| compound | space group | system | theory | result |
|---|---|---|---|---|
| Gd2SSe2 | Immm | - | ML-r2SCAN+rVV10 shifted to the HSE06 gap | photovoltaic efficiency limit of a 0.5 μm film from direct optical transitions 10.3 % |
| Au4PtGa3Ta16 | P4mm | - | ML-r²SCAN | inverse volume compressibility 203 GPa |
| NdGaO3(001) on top of AlInN2(100) [wurtzite (11-20)] | - | - | ML-r2SCAN+rVV10 | interface dipole potential -0.35 eV |
| GaOI2 | C2/m | - | ML-r²SCAN | r2SCAN Eg w/o SOC 0.95 eV |
| ScCs2ZnS6 | C2/c | at 300 kelvin | ML-r²SCAN | c-axis lattice thermal conductivity 0.79 W/m-K |
| Y7As3Se6 | R-3 | - | ML-r²SCAN | minimum lattice thermal conductivity κ_min 0.621 W/m-K |
| Ga2AlZr3La8 | P2/c | - | ML-r²SCAN | hyperbolic bandwidth 0.000 eV |
| Ba2Ir3ZnSb4 | P-4m2 | - | ML-r²SCAN | lowest plasma frequency ωp 2.62 eV |
| Co6Zn9Ti22Sr7 | P4/mbm | - | ML-r²SCAN | ρλ along the worst axis 99 ×10⁻¹⁶ Ω m² |
| Ag3Cr3Ti2ZrO12 | P2/m | - | ML-r2SCAN shifted to the HSE06 gap | α_dir(589 nm) 0.0 per μm |
| Au4Pt3 | R-3m | - | ML-r²SCAN | interband imaginary permittivity ε″ at 0.75 eV 47.3 |
| MnGa2I2F6 | C2/m | - | ML-r2SCAN+U+rVV10 | energy distance to the next-lowest conduction band with the same spin orientation 1.00 eV |
| SnRb4Fr4H3 | P-31m | - | ML-r2SCAN+rVV10 | spectral reflectance R(λ) at 450 nm 16.8 % |
| Cs3Sc3In4Te6S6 | Cc | at 300 K | ML-r²SCAN | frequency below which phonons contribute 50% of κL 22.1 1/cm |
| MgNbNi3TeRh | P-1 | - | ML-r²SCAN | maximum Drude plasma frequency 2.81 eV |
| Y3Sc2Rh3 | Cmcm | - | ML-r²SCAN | C11 117 GPa |